Machine-learning estimates, not calculations

Crystal & Theory & Remark & W$_{sep}$ [J/m²] \\
\hline
ilmenite-type CaSnO$_3$ (10-14) on top of AlGaAs$_2$ (112) [zincblende (110)] & estimated r2SCAN+rVV10 & - & 1.57 \\
Im-3m Nb(111) on P63/mmc LiO(10-10) & estimated r2SCAN+rVV10 & this method failed a lab check: work of separation & 5.47 \\
NiSi (011) on top of ScAlN$_2$ (010) [wurtzite (10-10)] & estimated r2SCAN+rVV10 & this method failed a lab check: work of separation & 3.52 \\
MoN (10-11) on top of ZnAs (010) & estimated r2SCAN+rVV10 & this method failed a lab check: work of separation & 2.03 \\
Ni (001) deposited on rutile-type ZnF$_2$ (100) & estimated r2SCAN+rVV10 & this method has passed no lab check, and failed one on pairs that react & 1.05 \\
6H SiC (0001)A on top of hexagonal GaN (0001)B & estimated r2SCAN+rVV10 & - & 7.26 \\
NbFeSb (100) on top of CdGeAs$_2$ (100) & estimated r2SCAN+rVV10 & - & 2.47 \\
V$_2$AlC (10-10) on top of NaBr (110) & estimated r2SCAN+rVV10 & this method failed a lab check: work of separation & 0.37 \\